The (101) facet of tetragonal HfSr3O5 [P4/ncc] was studied in ML-r²SCAN, where its ionization energy equals 4.58 eV. Within ML-r2SCAN+rVV10, the (100) facet of cubic In2Co4Ta3Sb3 [P-43m] is found to have an ionization energy of 4.13 eV.